These calculated values have been blurred a little, so none is exact.

If approximate r2SCAN meta-GGA is used for the Cu interstitial at the interface between the Si layer and the underlying Si0.75Ge0.25(001) (impurity sheet density 1.66×10¹⁴ cm⁻²) (remark: the alloy is an ordered stand-in), the resulting relative energy of an interstitial in the bulk of Si0.75Ge0.25 (main interface site as zero) is 0.09 eV.
Q: What is the approximate r2SCAN meta-GGA energy of the impurity replacing Ga in the third atomic layer of GaAs with respect to the main interface site for beryllium sitting on aluminum or gallium sites where the Al0.25Ga0.75As layer meets the underlying GaAs(001) (impurity sheet density 1.56×10¹⁴ cm⁻²)? A: about 0.0 eV.
What does approximate r2SCAN meta-GGA give for the energy of the impurity replacing Si in the third atomic layer of Si0.75Ge0.25 with respect to the main interface site of Tl in place of Ge or Si at the interface of Si on Si0.75Ge0.25(001) (1.66×10¹⁴ per cm²) (remark: the alloy is an ordered stand-in)? 0.02 eV.
With the approximate r2SCAN meta-GGA functional, the relative energy when substituting for As in the 8th GaAs atomic layer (main interface site = 0) for Te replacing As at the interface between In0.25Ga0.75As and the GaAs(001) substrate (impurity sheet density 1.56×10¹⁴ cm⁻²) works out to 0.06 eV.
We report the approximate r2SCAN meta-GGA energy of an interstitial at the interface relative to the main interface site for Si0.5Ge0.5 on Ge(001) with a substitutional S impurity (Ge or Si site) at the interface (impurity sheet density 1.55×10¹⁴ cm⁻²) (remark: the alloy is an ordered stand-in) as -0.04 eV.
For the energy change on moving the impurity from the main interface site to the P site in the bulk of In0.5Ga0.5P of carbon sitting on arsenic or phosphorus sites where the In0.5Ga0.5P layer meets the underlying GaAs(001) (impurity sheet density 1.56×10¹⁴ cm⁻²), approximate HSE06 hybrid DFT yields 0.26 eV.
If you need the energy on the Al site in the first atomic layer of In0.5Al0.5As relative to the main interface site for manganese incorporated on aluminum, gallium or indium sites at the interface between In0.5Al0.5As and the In0.5Ga0.5As(001) substrate (impurity sheet density 1.44×10¹⁴ cm⁻²), approximate r2SCAN meta-GGA gives about 0.02 eV.
The approximate r2SCAN meta-GGA data give the solute energy relative to the main interface site (Si site, third atomic layer on the Si side) for substitutional N on Ge or Si sites at the Ge/Si(110) interface (impurity sheet density 1.59×10¹⁴ cm⁻²) (remark: another sort of site lies lower) as about 0.19 eV.
Note that the approximate r2SCAN meta-GGA solute energy relative to the main interface site (Ge site, third atomic layer on the Ge side) for beryllium occupying the germanium site at the interface of GaAs grown on (001)-oriented germanium (impurity sheet density 1.55×10¹⁴ cm⁻²) is about 0.67 eV.
The entry for arsenic substituted for germanium or silicon at the interface of Si0.5Ge0.5 grown on Si(110) (impurity sheet density 1.19×10¹⁴ cm⁻²) (remark: the alloy is an ordered stand-in) records the approximate r2SCAN meta-GGA energy change on moving the impurity from the main interface site to the Si site in the bulk of Si0.5Ge0.5 as 0.14 eV.
The substitutional impurity energy in the first atomic plane of silicon, referenced to the principal interfacial site for antimony substituted for germanium or silicon at the interface of Si0.75Ge0.25 grown on Si(110) (impurity sheet density 1.19×10¹⁴ cm⁻²) (remark: the alloy is an ordered stand-in), according to approximate r2SCAN meta-GGA, is -0.02 eV.
The energy for Ga-site substitution in the second GaAs atomic layer with respect to the main interfacial site obtained with approximate r2SCAN meta-GGA for Si in place of Al or Ga at the interface of AlAs on GaAs(001) (1.56×10¹⁴ per cm²) is -0.04 eV.
For Al in place of Ge or Si at the interface of Ge on Si(111) (1.95×10¹⁴ per cm²), we find the approximate r2SCAN meta-GGA energy for Si-site substitution in the second atomic layer of Si with respect to the main interfacial site to be about 0.44 eV.
Our approximate HSE06 hybrid DFT estimate of the energy change on moving the impurity from the main interface site to the Ge site in the bulk of Si0.5Ge0.5 for carbon substituted for germanium or silicon at the interface of Si0.5Ge0.5 grown on Si(001) (impurity sheet density 1.69×10¹⁴ cm⁻²) (remark: the alloy is an ordered stand-in) is about 0.2 eV.
Result for Sb replacing N at the interface between In0.25Ga0.75N and the GaN(0001) substrate (impurity sheet density 2.85×10¹⁴ cm⁻²), approximate HSE06 hybrid DFT level, energy on the N site in the first atomic layer of In0.25Ga0.75N relative to the main interface site: 0.01 eV.
Result for Sb replacing N at the interface between In0.25Ga0.75N and the GaN(0001) substrate (impurity sheet density 2.85×10¹⁴ cm⁻²), approximate r2SCAN meta-GGA level, energy for N-site substitution in the second GaN atomic layer with respect to the main interfacial site: about 0.5 eV.
With the approximate HSE06 hybrid DFT functional, the energy on the P site in the first atomic layer of In0.5Ga0.5P relative to the main interface site for Sb replacing P at the interface between In0.5Al0.5P and the In0.5Ga0.5P(001) substrate (impurity sheet density 1.55×10¹⁴ cm⁻²) works out to about 0.1 eV.
